Surrogate-model predictions for real and hypothetical materials (not simulated directly).

compound  space group  system  functional  workfunction [eV]
tetragonal ordered EuMg0.5Zn0.5 (101) surface  No. 123  -  ML-r²SCAN  2.8
GdMgAg  P-62m  (10-10) surface  ML-r²SCAN  3.2
rhombohedral MnAg2As2 (01-18) surface  No. 166  -  ML-r²SCAN  4.8
orthorhombic Cu2CoSc3 (010) surface  No. 65  -  ML-r²SCAN  3.6